Learned estimates of DFT results for possibly hypothetical materials (not simulated directly)

Crystal; Symmetry; System; Functional; ΔEf [eV]
Cd6GeSi2Se12; I-42m; neutral Se vacancy, Se-rich; ML-r²SCAN; 1.8